Values estimated by a neural network.

crystal; symmetry; case; functional; result
manganese chromium vanadium telluride Mn2CrVTe6; R3; -; ML-r2SCAN+rVV10; B_0 57 GPa
Al(SH)Se; Cm; -; ML-r2SCAN+rVV10; formation energy -0.7 eV per atom
6H-SiC(000-1) contacted by YPt3; -; -; ML-r2SCAN; interfacial energy σ 0.9 J/m^2
SrZnOSe; P63mc; (10-10) surface; ML-r2SCAN+rVV10; E_vac − E_VBM 5.1 eV